Properties predicted by machine learning for materials that may not exist.

When Sc6GeSe5 (C2/m) is calculated with ML-r²SCAN, the predicted energy band gap is 0.0 eV.
When C12H2F8N2S4 (P21/c) is calculated with ML-HSE06+D3, the predicted energy band gap is 2.7 eV.
When a Li substitutional on Cd (Li_Cd) in Mg3CdO4 (Cm) is calculated with ML-r2SCAN with HSE06 band edges (remark: further charges may be stable), the acceptor ionization energy (0/−1) is 1.5 eV.
We ran ML-HSE06 with spin–orbit coupling on an In0.1875Al0.125Ga0.6875As0.5P0.5/Ga0.3125Al0.6875As heterostructure (substrate: GaAs(001)) (remark: this method failed a lab check) and found that its valence band offset (first layer relative to the second layer) is 0.1 eV.
We ran ML-GGA-PBEsol on YAl8AgRu (P63/mmc) and found that its predicted energy band gap is 0.0 eV.
When BiAlO3/CaHf0.25Sn0.75O3 on NdGaO3(001) is calculated with an ML model of a dielectric-dependent hybrid with spin–orbit coupling (remark: this method failed a lab check), the valence band offset (first layer relative to the second layer) is 1.3 eV.
We ran ML-r²SCAN on Zr5Ge3C (P63/mcm) and found that its ħω_p is 2.8 eV.
When the (101) facet of V2Se (C2/m) is calculated with ML-RPBE, the energy of hydrogen adsorption with the revised Perdew–Burke–Ernzerhof (RPBE) functional is -0.1 eV.
When Y7Sb21Se42S (Pmna) is calculated with ML-r2SCAN and r2SCAN+rVV10, the static dielectric constant κ is 42.
We ran ML-r²SCAN on the (001) surface of Ni3Fe3Al4S2 (P-4m2) and found that its H2O adsorption energy using the regularized-restored SCAN (r²SCAN) functional is -0.3 eV.
We ran ML-r²SCAN on the (10-10) facet of NaCuMnSe2 (P3m1) and found that its ionization energy is 4.1 eV.
We ran ML-r²SCAN on crystalline NbTaC2 on amorphous ZrO2 with 4.5 O/nm² between them (remark: a learned potential made the glass; this method failed a lab check) and found that its effective work function is 3.8 eV.